Calculated results with some random noise added

1. wurtzite GaN, first-neighbour pair formed by the Al-on-Ga substitution and B occupying one Ga site: approximate HSE06 ε(+1/0) − E_V 0.38 eV
2. cubic Y2O3 (space group Ia-3), zirconium at an yttrium site: approximate HSE06 energy of the 0/-1 transition above the valence band top 5.37 eV